Q: What does ML-DFT-r2SCAN give for Ba14NpTl4S12F19 in P2_1/c, No. 14?
A: The hole mass is 11.8 m_e.

Q: What does ML-r2SCAN+rVV10 give for Se5H6P4OS in C2/c, No. 15?
A: The hole mass is 2.45 m_e.

Task: estimate the ML-DFT-r2SCAN result for Ba3Sr9In8Mo4O36 in P-3m1, No. 164.
Answer: hole mass 2.24 m_e

Task: estimate the ML-r2SCAN+U result for CoPdPtPb2O6 in P2_1/m, No. 11.
Answer: hole mass 1.62 m_e

Task: estimate the ML-r2SCAN+rVV10 result for C14H15I2NS in P-1, No. 2.
Answer: hole mass 6.3 m_e

Task: estimate the ML-r2SCAN+rVV10 result for LuMnAgCN2O3 in P-1.
Answer: hole mass 5.0 m_e

Task: estimate the ML-r2SCAN+U result for Ba5Ho8Be4O21 in I4/m, No. 87.
Answer: hole mass 2.61 m_e

Q: What does ML-DFT-r2SCAN give for Ag2AlBO4 in P-1, No. 2?
A: The hole mass is 3.9 m_e.

Task: estimate the ML-r2SCAN+rVV10 result for C24H20Al2O12 in P-1, No. 2.
Answer: hole mass 10.1 m_e

Q: What does ML-r2SCAN+U+rVV10 give for Li2CaMnCl8 in P-1, No. 2?
A: The hole mass is 3.05 m_e.

Task: estimate the ML-r2SCAN, averaged at 300 K, over all directions result for CaZn2O3 in P2/m.
Answer: mean hole mass 1.86 mₑ

Q: What does ML-DFT-r2SCAN give for LiNaPtF6 in P312, No. 149?
A: The hole mass is 13.9 m_e.

Task: estimate the ML-DFT-r2SCAN result for SiN2S3O14 in P321, No. 150.
Answer: hole mass 13.5 m_e

Task: estimate the ML-r2SCAN+rVV10 result for C10H4P2S4 in P-1.
Answer: hole mass 3.9 m_e

Task: estimate the ML-r2SCAN+rVV10 result for Li6Te5 in C2/m, No. 12.
Answer: hole mass 0.67 m_e

Q: What does ML-r2SCAN+rVV10 give for Rb3SmP2S8 in P2_1, No. 4?
A: The hole mass is 1.90 m_e.

Q: What does ML-DFT-r2SCAN give for Ga3FeAg2BTe4S4 in I-4, No. 82?
A: The hole mass is 3.4 m_e.

Task: estimate the ML-DFT-r2SCAN result for BaAlBO4 in P2_1/c, No. 14.
Answer: hole mass 5.7 m_e

Task: estimate the ML-r2SCAN+rVV10 result for PbP2O2F8 in P-1.
Answer: hole mass 5.5 m_e

Q: What does ML-r2SCAN+U give for La2CoSnO6 in R-3?
A: The hole mass is 2.53 m_e.

Task: estimate the ML-DFT-r2SCAN result for LiSrAl2N3 in P6_3/mmc, No. 194.
Answer: hole mass 1.12 m_e

Q: What does ML-HSE06 with spin-orbit coupling where it matters, averaged at 300 K, over all directions give for TlTaS3 in Pnma?
A: The mean hole mass in HSE06 is 0.87 mₑ.

Task: estimate the ML-DFT-r2SCAN result for LaWB4 in Pbam, No. 55.
Answer: hole mass 0.49 m_e

Task: estimate the ML-r2SCAN+rVV10 result for BiGa4S7 in Pmn21.
Answer: hole mass 5.2 m_e

Q: What does ML-r2SCAN+rVV10 give for Li3VS4 in P3?
A: The hole mass is 2.57 m_e.

Task: estimate the ML-DFT-r2SCAN result for PbTeF6 in Fm-3m, No. 225.
Answer: hole mass 0.71 m_e

Task: estimate the ML-DFT-r2SCAN result for PtHfO4 in P2/m, No. 10.
Answer: hole mass 1.89 m_e

Q: What does ML-DFT-r2SCAN give for Ag2TaNbO6 in P2_12_12, No. 18?
A: The hole mass is 4.6 m_e.

Task: estimate the ML-r2SCAN+rVV10 result for Na3Fe3Pb2I16 in Pnma, No. 62.
Answer: hole mass 3.4 m_e

Task: estimate the ML-r2SCAN+rVV10 result for K2PrHfAg2I11 in R-3, No. 148.
Answer: hole mass 1.72 m_e

Q: What does ML-HSE06 + spin-orbit coupling give for YInTeSe in R3m, No. 160?
A: The hole mass is 0.207 m_e.

Q: What does ML-r2SCAN+rVV10 give for MoO2Cl2 in Pcca, No. 54?
A: The hole mass is 2.91 m_e.